{"formula": "Sn2Ag2Ga3Y3Ca2", "sg": "Pn-3m", "xc": "ML-r²SCAN", "root mean square (RMS) electron velocity on the Fermi surface [×10⁵ m/s]": 4.18}